At the ML-r²SCAN level, tetragonal Ta2BiO (I4/mmm) shows a predicted band gap of 0.00 eV.

At the ML-r2SCAN with hybrid band edges level, a-Zr2O3 in contact with Ge (remark: a learned potential made the glass; this method failed a lab check) shows a conduction band offset (insulator relative to the semiconductor) of 2.04 eV.

At the ML-r2SCAN+rVV10 level, the (111) facet of monoclinic Yb6Ac5S (C2/m) shows a workfunction of 2.87 eV.

At the ML-r2SCAN+rVV10 level, tetragonal germanium diarsenide (P-421m) shows a formation energy from the elements of 0.00 eV per atom.

At the ML-r2SCAN+rVV10 level, a-Sb47Te41Se12 (at.%) (remark: a learned potential made the glass) shows a per-atom formation energy of 0.00 eV per atom.

At the ML-r²SCAN level, amorphous Fe53Na29In18 (remark: a learned potential made the glass) shows a density of 5.16 g/cm³.

At the ML-r²SCAN level, a Pt3Mo/a-ZrO2 stack, with 2 interfacial O atoms per nm² (remark: a learned potential made the glass) shows an unrelaxed interfacial separation energy per unit area of 2.69 J/m^2.

According to ML-r2SCAN+rVV10 with HSE06 band edges, Na(110) on Ta3N5(110) has an electron barrier height of 0.02 eV.